Approximate values from a learned model for possibly hypothetical materials (not first-principles results).

When Ba(110) on CaZrO3(001) (orthorhombic perovskite structure) is calculated with ML-r2SCAN+rVV10, the spacing is 1.92 Å.
When Sn(100) on N-ended Ta2N(11−21) (ε-Fe2N structure) is calculated with ML-r2SCAN+rVV10, the spacing is 1.89 Å.
When Al3Sc(111) on Ta2O5(111) (B-type pentoxide structure) is calculated with ML-r2SCAN+rVV10, the spacing is 1.42 Å.
When Ti(0001) on W-ended WC(0001) (tungsten carbide structure) is calculated with ML-r2SCAN+rVV10, the spacing is 2.36 Å.